TaSi2/GaN(000-1) interface; ML-DFT-r2SCAN; interface energy 1.8 J/m²
ScIr/diamond(100) interface; ML-DFT-r2SCAN; interface energy 3.5 J/m²
Ti3Ir on AlAs(110); ML-DFT-r2SCAN; interface energy 0.4 J/m²
Au3Zn/3C-SiC(110) interface; ML-DFT-r2SCAN; interface energy 1.9 J/m²
HfRh3 on Ge(110); ML-DFT-r2SCAN; interface energy 0.1 J/m²
AuSn/Ga2AsSb(001) interface; ML-DFT-r2SCAN; interface energy 0.5 J/m²
Ru/InAlP2(110) interface; ML-DFT-r2SCAN; interface energy 1.0 J/m²
MoAl5/Si(100) interface, with interfacial As; ML-DFT-r2SCAN; interface energy 1.1 J/m²
TiAl3/F-terminated diamond(100) interface; ML-DFT-r2SCAN; interface energy -2.3 J/m²
Y3Ge5/In2AsP(001) interface; ML-DFT-r2SCAN; interface energy -0.2 J/m²
Hf3Si2/ZnO(0001) interface; ML-DFT-r2SCAN; interface energy -3.4 J/m²
YNi/BeTe(001) interface; ML-DFT-r2SCAN; interface energy -0.7 J/m²
VPd3/InP(100) interface; ML-DFT-r2SCAN; interface energy -0.1 J/m²
Ti2In5/c-BN(001) interface; ML-DFT-r2SCAN; interface energy 3.6 J/m²
Ti3SiC2 on InGaP2(001); ML-DFT-r2SCAN; interface energy -1.0 J/m²
Ta3B4/Si(100) interface, with interfacial Sb; ML-DFT-r2SCAN; interface energy 1.7 J/m²
Ta/AlAs(110) interface; ML-DFT-r2SCAN; interface energy 0.8 J/m²
ScGa/Ge(110) interface; ML-DFT-r2SCAN; interface energy -0.4 J/m²
Mn3B on Si(110), with segregated Zr; ML-DFT-r2SCAN; interface energy 1.0 J/m²
TiSi/AlAs(001) interface; ML-DFT-r2SCAN; interface energy 1.1 J/m²
Cr3Si/AlAs(001) interface; ML-DFT-r2SCAN; interface energy 2.2 J/m²
PtTe on Ga2AsP(001); ML-DFT-r2SCAN; interface energy 0.6 J/m²
TiP/Si(110) interface; ML-DFT-r2SCAN; interface energy 1.4 J/m²
YSi/Ge(110) interface; ML-DFT-r2SCAN; interface energy -0.2 J/m²
Pd2Ge on c-BN(110); ML-DFT-r2SCAN; interface energy 4.1 J/m²
Ti2AlC/InAs(110) interface; ML-DFT-r2SCAN; interface energy -0.2 J/m²
Gd5Si3/3C-SiC(110) interface; ML-DFT-r2SCAN; interface energy 1.8 J/m²
ZrC/InP(100) interface; ML-DFT-r2SCAN; interface energy 0.1 J/m²
NiSb/Ga2AsP(001) interface; ML-DFT-r2SCAN; interface energy 0.9 J/m²
PtGe on Cd2SeTe(001); ML-DFT-r2SCAN; interface energy 0.8 J/m²
HfRh3/Si(100) interface, with interfacial Li; ML-DFT-r2SCAN; interface energy -0.8 J/m²
YPt3/6H-SiC(0001) interface; ML-DFT-r2SCAN; interface energy 1.0 J/m²